Output of a DFT surrogate for materials that may not exist (not simulated directly).

Calculations on the (11-20) surface of Lu2FeInO6 [R-3] (from the bulk band edges) with ML-r²SCAN+U yield an ionization energy of 6.31 eV.
With ML-HSE06 hybrid DFT, we obtain for monoclinic Li4Be2SnSi6O18·2H2O(11-1) surface [C2/c] (from the bulk band edges) an ionization energy of 8.48 eV.
Calculations on the (100) surface of BaCrO4 [Pnma] (from the bulk band edges) with ML-r2SCAN meta-GGA yield an ionization energy of 6.17 eV.
With ML-r2SCAN meta-GGA, we obtain for the (01-12) surface of PtO2 [P-3m1] (from the bulk band edges) an ionization energy of 7.06 eV.
Calculations on monoclinic Ca2Cu(BO3)2(001) surface [P21/c] (from the bulk band edges) with ML-HSE06 hybrid DFT yield an ionization energy of 6.41 eV.
Calculations on the (0001) surface of FeScF6 [R-3] (from the bulk band edges) with ML-r²SCAN+U yield an ionization energy of 11.08 eV.
With ML-r²SCAN+rVV10, we obtain for tetragonal TbGeSe3(001) surface [P4/n] (from the bulk band edges) (remark: 4f levels left out) an ionization energy of 5.88 eV.
Calculations on cubic strontium nickel molybdate(311) surface [Fm-3m] (from the bulk band edges) with ML-HSE06 hybrid DFT yield an ionization energy of 6.05 eV.
With ML-r2SCAN meta-GGA, we obtain for the (101) surface of Zn2GeAs4 [Pnma] (from the bulk band edges) an ionization energy of 4.68 eV.
With ML-HSE06 hybrid DFT, we obtain for triclinic SrV2O6·4H2O(001) surface [P-1] (from the bulk band edges) an ionization energy of 8.26 eV.
Calculations on monoclinic C3H3N5O4(011) surface [P21/c] (from the bulk band edges) with ML-r²SCAN+rVV10 yield an ionization energy of 7.20 eV.
Calculations on tetragonal cadmium magnesium selenide CdMg4Se5(100) surface [I-4m2] (from the bulk band edges) with ML-HSE06 hybrid DFT yield an ionization energy of 6.60 eV.
Calculations on rhombohedral strontium hafnate(10-14) surface [R-3] (from the bulk band edges) with ML-r2SCAN meta-GGA yield an ionization energy of 6.34 eV.
Calculations on the (10-10) surface of trigonal Lu2O2(CN2) [P-3m1] (from the bulk band edges) with ML-HSE06 hybrid DFT yield an ionization energy of 6.60 eV.
Calculations on orthorhombic cesium zinc selenide Cs6ZnSe4(140) surface [Amm2] (from the bulk band edges) with ML-r2SCAN meta-GGA yield an ionization energy of 2.80 eV.
Calculations on rhombohedral dysprosium bismuth telluride DyBiTe3(10-17) surface [R3m] (from the bulk band edges) with ML-r2SCAN meta-GGA (remark: 4f levels left out) yield an ionization energy of 5.18 eV.
Calculations on trigonal BaSiTeO6(11-22) surface [P312] (from the bulk band edges) with ML-HSE06 hybrid DFT yield an ionization energy of 8.02 eV.
With ML-HSE06 hybrid DFT, we obtain for orthorhombic radium yttrium zinc oxide RaY2ZnO5(101) surface [Pnma] (from the bulk band edges) an ionization energy of 5.18 eV.
With ML-HSE06 hybrid DFT, we obtain for trigonal WSeO(0001) surface [P-3m1] (from the bulk band edges) an ionization energy of 5.61 eV.
With ML-HSE06 hybrid DFT, we obtain for orthorhombic calcium zinc oxide Ca2ZnO4(010) surface [Pbam] (from the bulk band edges) an ionization energy of 5.25 eV.
Calculations on the (111) surface of Ba3Zn2O5 [P21/c] (from the bulk band edges) with ML-HSE06 hybrid DFT yield an ionization energy of 4.16 eV.
With ML-HSE06 hybrid DFT, we obtain for orthorhombic sodium ditungstate(110) surface [Cmc21] (from the bulk band edges) an ionization energy of 7.66 eV.
Calculations on the (120) surface of MnGeTe2 [Pmn21] (from the bulk band edges) with ML-r²SCAN+rVV10 yield an ionization energy of 4.79 eV.
With ML-r²SCAN+rVV10, we obtain for orthorhombic bismuth cobaltite(100) surface [Pnma] (from the bulk band edges) an ionization energy of 5.77 eV.
With ML-r2SCAN meta-GGA, we obtain for triclinic bismuth gallium oxide BiGa7O12(100) surface [P-1] (from the bulk band edges) an ionization energy of 6.47 eV.
Calculations on orthorhombic La3Pr3As10O24(110) surface [Pbcn] (from the bulk band edges) with ML-HSE06 hybrid DFT (remark: 4f levels left out) yield an ionization energy of 6.21 eV.
Calculations on wurtzite-derived Mg2PN3(010) surface (from the bulk band edges) with ML-r2SCAN meta-GGA yield an ionization energy of 4.95 eV.
Calculations on trigonal Sr2Ge3O8(11-20) surface [P-3] (from the bulk band edges) with ML-HSE06 hybrid DFT yield an ionization energy of 7.89 eV.
Calculations on orthorhombic barium beryllium tin selenide BaBe2SnSe4(110) surface [I222] (from the bulk band edges) with ML-HSE06 hybrid DFT yield an ionization energy of 4.85 eV.
With ML-r2SCAN meta-GGA, we obtain for tetragonal Mg5TeSe4(100) surface [I-4m2] (from the bulk band edges) an ionization energy of 5.92 eV.
With ML-r²SCAN+U, we obtain for the (11-20) surface of Cs3Co2F7 [R-3c] (from the bulk band edges) an ionization energy of 5.50 eV.
With ML-HSE06 hybrid DFT, we obtain for monoclinic NdAg(CO3)2(22-1) surface [C2/c] (from the bulk band edges) (remark: 4f levels left out) an ionization energy of 7.45 eV.